Compound  Symmetry  Method  Largest atomic moment [μB]
Ce1 Mn1 O3  R-3  ML-DFT-HSE06  4.2
CdNiGeO4  Imma  ML-r²SCAN+U  1.73
Ni2MnSe3  P21/m  ML-r²SCAN+rVV10  3.83
Mo1 Nb1 O6 Sn1  P42nm  ML-r²SCAN+U  1.75
Au2 Ba2 Ni10 Pd1  P6/mmm  ML-DFT-r2SCAN  0.71
Au4 Co12 N3  P4/mmm  ML-DFT-r2SCAN  1.92
Cu1 Rh1 Zr4  Cmcm  ML-DFT-r2SCAN  0.172
ReFe3Al5Si3  P4mm  ML-DFT-r2SCAN  0.56